Every entry in this file is a machine-learned estimate of what the listed functional would return, not a calculated or measured result. Some random noise has been added.

Method: ML-HSE06; property: defect-pair binding energy (all species neutral, positive for attraction); structure: interstitial Hf as a nearest neighbour of an extra Pd atom between lattice sites in SiGe; value: about 1.36 eV.
For the complex formed when the Pt interstitial joins the dopant-decorated vacancy As2V in Ge (Fd-3m), the attachment energy (one extra neutral interstitial joining a neutral cluster, positive if bound) expected from ML-HSE06 is 3.5 eV.
Going by ML-HSE06, the binding energy (separated minus paired, all defects neutral) for the Ge monovacancy and the Co_Si substitutional defect on neighbouring sites in SiGe, ordered as zinc blende (the real alloy is random) should be about 1.7 eV.
Q: What is the ML-HSE06 binding energy for a single Li atom replacing Ge in the first coordination shell of the N-on-Si substitution in SiGe (F-43m) (remark: all defects neutral)? A: 3.1 eV.
Next is a complex of substitutional F and Te at a site normally held by Si at nearest-neighbour separation in Si, where ML-HSE06 puts the pairing energy (isolated neutral defects minus neutral pair, positive if bound) at about 2.07 eV.
In this work, the neutral binding energy (referenced to the two isolated neutral defects, positive if pairing is favoured) for a complex of a single F interstitial and a single Sb atom replacing Ge at nearest-neighbour separation in SiGe, ordered as zinc blende (the real alloy is random) at the ML-HSE06 level is about 1.7 eV.
Modelling Na at an interstitial site and a single Na interstitial in adjacent positions in the Si (Fd-3m) lattice with ML-HSE06, one finds that the binding energy (separated minus paired, all defects neutral) is about 0.59 eV.
ML-HSE06 predicts the pair dissociation energy (energy needed to split the neutral pair into isolated neutral defects) for a single Cr atom replacing Ge directly beside a single Au interstitial in Ge (Fd-3m) to be about 1.4 eV.
